Estimated by a model fitted to DFT

Within surrogate r2SCAN, Br_int^-1 in Si (space group Fd-3m) (diamond-cubic) is found to have a migration barrier of 1.07 eV.

An Al_Zr substitution next to a missing O atom in Hf0.5Zr0.5O2 in hafnia's polar orthorhombic form, with Hf and Zr in alternate (001) planes was studied in surrogate HSE06 (remark: shallow levels aren't counted), where its transition level above valence band (-1/-3) equals 5.4 eV.

Within ML-estimated HSE06, a complex of an Al_Mo substitution and a Te atom occupying a S site in 2H-MoS2 is found to have an association energy for Al_Mo(-1) + Te_S(0) → Al_Mo–Te_S(-1) of 0.38 eV.

Within ML-predicted HSE06, tungsten replacing an indium atom next to a beryllium atom at an interstitial site in zinc-blende InP (space group F-43m) (remark: shallow levels aren't counted) is found to have a E(+1/0) − E_VBM of 1.35 eV.

Within estimated HSE06, N at an interstitial site and a single Ni interstitial on neighbouring sites in 2H-AlN (remark: shallow levels aren't counted) is found to have a ε(-1/-3) above the valence band maximum of 4.99 eV.

Sn occupying one Hf site paired with the Li_i defect at nearest-neighbour distance in HfO2 (space group Pca21) was studied in ML-predicted HSE06, where its binding energy (positive if they attract) (between neutral defects) equals 1.11 eV.

A C atom at an interstitial site beside a B atom occupying a Si site in zircon-type HfSiO4 was studied in ML-HSE06, where its energy released by the reaction B_Si(-1) + C_i(0) → B_Si–C_i(-1) equals 1.04 eV.

A complex of Sn replacing an In atom and Ta substituting for In in crystalline InGaZnO4, with Ga and Zn ordered in rows was studied in ML-estimated HSE06, where its Fermi-level-dependent binding energy at the conduction band's bottom equals -0.55 eV.

Within surrogate HSE06, hafnium substituting for gallium next to phosphorus substituting for nitrogen in wurtzite GaN is found to have a binding energy (positive if they attract) (Fermi level at mid-gap) of -0.22 eV.

The C_S-Ni_i pair in tungstenite (WS2) (space group P63/mmc) was studied in ML-predicted HSE06, where its binding energy, neutral complex from neutral partners equals 1.46 eV.

Within ML-predicted HSE06, the C-on-B substitution as a nearest neighbour of a single Cl atom replacing N in cubic BN (remark: shallow levels aren't counted) is found to have a transition level above valence band (+1/0) of 5.31 eV.

Within ML-estimated HSE06, a nearest-neighbor pair of Ca in place of one Si atom and a B_Si substitution in α-quartz SiO2 (remark: shallow levels aren't counted) is found to have a +2/+1 thermodynamic level (from VBM) of 0.13 eV.

Within ML-estimated HSE06, a Te_i interstitial beside a Cd vacancy in zinc-blende CdTe is found to have an energy released by the reaction v_Cd(0) + Te_i(0) → v_Cd–Te_i(0) of 1.23 eV.

Hf on Ga's site next to a vacancy of Ga in zinc-blende GaAs was studied in surrogate HSE06, where its charge-conserving binding energy for Hf_Ga(+1) + v_Ga(-1) → Hf_Ga–v_Ga(0) equals 0.56 eV.

Within ML-HSE06, interstitial Li next to interstitial vanadium (V, which isn't a vacancy) in rutile GeO2 (space group P42/mnm) is found to have an E_b for Fermi energy at the conduction band edge (> 0 is attractive) of 0.67 eV.

Within surrogate r2SCAN, the W_C-V_C pair carrying total charge 0 in C (diamond-cubic) is found to have a migration barrier of 8.69 eV.

The complex formed by Zn on the In site and a vanadium interstitial in bixbyite In2O3 was studied in surrogate HSE06 hybrid DFT, where its binding energy (positive if they attract) (Zn_In(-1) + vanadium_i(+3) → Zn_In–vanadium_i(+2)) equals 2.03 eV.

Within ML-predicted r2SCAN, Ni atom at an interstitial site, q = +1 in hexagonal La2O3 is found to have a migration barrier of 0.68 eV.

Within surrogate r2SCAN, interstitially diffusing Sb with charge +5 in fluorite CaF2 is found to have a migration enthalpy of 3.02 eV.

Within ML-estimated HSE06, a pair made of vanadium at the silicon position and a silicon self-interstitial in 4H-SiC (space group P6_3mc) (remark: shallow levels aren't counted) is found to have an ε(2+/3+) − Ev of 0.24 eV.

W at a Zr site paired with a Cu interstitial in monoclinic ZrO2 was studied in estimated HSE06 (remark: shallow levels aren't counted), where its +4/+3 level relative to the VBM equals 1.79 eV.

Mobile interstitial Cr with charge +2 in α-Al2O3 was studied in ML-estimated r2SCAN, where its energy barrier for diffusion (excluding formation) equals 3.79 eV.

Sb at a substitutional site paired with vanadium in an interstitial position in alpha-Ge was studied in ML-HSE06 hybrid DFT (remark: shallow levels aren't counted), where its E(+2/+1) - E$_{VBM}$ equals 0.38 eV.

Within ML-estimated HSE06, C on Zn's site next to Cl on Se's site in cubic ZnSe (remark: shallow levels aren't counted) is found to have a E(+1/-1) − E_VBM of 1.78 eV.